Machine-learning estimates, not calculations

Q: What does surrogate r2SCAN+rVV10 give for IrSi(101) [Pnma] on top of RuAl₂(101) [Fddd] (remark: this method failed a lab check: work of separation)?
A: The ideal work of separation (W_sep) is 3.7 J/m^2.

Q: What does surrogate r2SCAN+rVV10 give for VFeSb(110) [F4̄3m] on top of LaScO₃(100) [Pnma]?
A: The ideal work of separation (W_sep) is 2.1 J/m^2.

Task: estimate the surrogate r2SCAN+rVV10 result for Pd₃Te₂(021) [Cmcm] on top of TiGa₃(101) [I4/mmm].
Answer: ideal work of separation (W_sep) 2.4 J/m^2

Q: What does surrogate r2SCAN+rVV10 give for PtSb(101̄0) [P6₃/mmc] on top of SrMoO₄(101) [I4₁/a] (remark: this method failed a lab check: work of separation)?
A: The ideal work of separation (W_sep) is 0.3 J/m^2.

Q: What does surrogate r2SCAN+rVV10 give for F-43m CdS(110) on Pbcn Rh2S3(010)?
A: The ideal work of separation (W_sep) is 1 J/m^2.

Q: What does surrogate r2SCAN+rVV10 give for P4/mmm FePd(101) on Pm-3n W(111)?
A: The ideal work of separation (W_sep) is 4.5 J/m^2.

Task: estimate the surrogate r2SCAN+rVV10 result for P63/mmc Ti2AlC(0001) on P21/c Ca3WO6(010) (remark: this method failed a lab check: work of separation).
Answer: ideal work of separation (W_sep) 3 J/m^2

Task: estimate the surrogate r2SCAN+rVV10 result for LiCl(001) (rock salt type) covered by Pd(111) (remark: this method failed a lab check: a work of adhesion's change between two substrates).
Answer: separation work 0.6 J/m^2

Q: What does surrogate r2SCAN+rVV10 give for Fm-3m TiN(100) on Pa-3 MgSe2(100) (remark: this method failed a lab check: work of separation)?
A: The ideal work of separation (W_sep) is 0.8 J/m^2.

Task: estimate the surrogate r2SCAN+rVV10 result for InSb(100) [F4̄3m] on top of ZnSnSb₂(100) [I4̄2d].
Answer: ideal work of separation (W_sep) 1.2 J/m^2

Task: estimate the surrogate r2SCAN+rVV10 result for Pm-3m NdCd(110) on Pnnm Pd2B(101).
Answer: ideal work of separation (W_sep) 2.9 J/m^2

Task: estimate the surrogate r2SCAN+rVV10 result for Ho(0001) [P6₃/mmc] on top of BeO(0001)A [P6₃mc] (remark: this method failed a lab check: work of separation).
Answer: ideal work of separation (W_sep) 1.9 J/m^2